Predictions of a model fitted to DFT for known or invented materials (not calculations)

Ir2Nb(110) slab in Immm
functional: an ML model of the study of adsorption in HSE06 (starting from r2SCAN's structures)
H adsorption energy (HSE06): -0.79 eV

Ag5Ir4Rh2Si(310) slab in I4/mcm
functional: an ML model of the study of adsorption in HSE06 (starting from r2SCAN's structures)
ΔE_ads(H2O) at the HSE06 level: -0.51 eV

AlSc2TiV5(11-20) slab in R3m
functional: ML-RPBE
DFT (RPBE) adsorption energy for S*: -3.47 eV

Ca4TiO6 in R-3c, (11-20) surface
functional: an ML model of the study of adsorption in HSE06 (starting from r2SCAN's structures)
H adsorption energy (HSE06): 0.18 eV

AsCsSn(0001) slab in P6_3mc
functional: an ML model of the study of adsorption in HSE06+D4 (starting from r2SCAN's structures)
energy of adsorption of CH3 from the D4-corrected HSE06 hybrid functional: 0.82 eV

C2HfPa(100) slab in Fd-3m
functional: ML-r2SCAN
meta-GGA (r2SCAN) adsorption energy for *F: -2.36 eV

PtSeSn(100) slab in P-1
functional: an ML model of the study of adsorption in HSE06 (starting from r2SCAN's structures)
Cl adsorption energy (HSE06): -0.31 eV

Ba3In2Pt(110) slab in C2/c
functional: ML-RPBE
DFT (RPBE) adsorption energy for H*: -0.38 eV